Values estimated by a neural network for materials that may not exist (not calculations):

When La2CN3I [Cmmm] is calculated with ML-r2SCAN meta-GGA, the electron density of states mass is 1.00 m_e.
When the lanthanum platinum fluoride LaPtF7 [P21/c] is calculated with ML-r2SCAN meta-GGA, the electron density of states mass is 12.9 m_e.
When NiV2N2H6O6 [Pnma] is calculated with ML-r2SCAN+U, the electron density of states mass is 7.5 m_e.
We ran ML-r2SCAN meta-GGA on SmSrPO [Pmc21] and found that its electron density of states mass is 0.61 m_e.
When the lithium scandium aluminum oxide Li4ScAl3O7 [C2] is calculated with ML-r2SCAN meta-GGA, the electron density of states mass is 2.57 m_e.
When Cs2Be2Si2HgSe8 [Fddd] is calculated with ML-r2SCAN meta-GGA, the electron density of states mass is 0.92 m_e.
When Cu3Ga2IrO6 [C2/m] is calculated with ML-r2SCAN meta-GGA, the electron density of states mass is 0.79 m_e.
We ran ML-r2SCAN meta-GGA on BeAs2 [P21/c] and found that its electron density of states mass is 0.98 m_e.
When the rubidium bismuth lutetium selenide Rb3BiLu2Se6 [C2/m] is calculated with ML-r2SCAN+rVV10, the electron density of states mass is 1.84 m_e.
We ran ML-r2SCAN+rVV10 on C14H16N2O8Zn [P-1] and found that its electron density of states mass is 6.4 m_e.
We ran ML-r2SCAN meta-GGA on WScMgNaO6 [P21] and found that its electron density of states mass is 6.0 m_e.
When the lanthanum iridium fluoride La7IrF12 [R-3] is calculated with ML-r2SCAN+rVV10, the electron density of states mass is 6.0 m_e.
When BiCsAs2S6 [P21] is calculated with ML-r2SCAN+rVV10, the electron density of states mass is 2.64 m_e.
We ran ML-r2SCAN+rVV10 on SnMg2S2Cl4 [P-3m1] and found that its electron density of states mass is 0.87 m_e.
When the manganese iron oxide Mn5Fe2O8 [P1] is calculated with ML-r2SCAN+U, the electron density of states mass is 2.9 m_e.
We ran ML-r2SCAN+U on the lithium cerium titanium oxide LiCeTiO4 [P4/nmm] and found that its electron density of states mass is 1.60 m_e.